Estimates, from a fitted model

For each compound: ML-estimated formation enthalpy [eV/atom]; ML-estimated average atomic volume [Å³]; ML-estimated melting point [kelvins]
sodium palladium bromide (Na2PdBr4) is -1.27 29 680
Mg-Ta compound MgTa3 is 0.05 18.5 1900
lithium yttrium chloride (Li3YCl6) is -2.32 22 810
potassium iron tin selenide (K2FeSnSe4) is -0.86 29 990
cobalt trichloride is -0.87 21 520
H3C4S2ClO3 is -0.34 13.4 400
rubidium niobium copper chloride (RbNbCuCl8) is -1.43 26 590
Ca2CrSe5 is -1.23 24 1200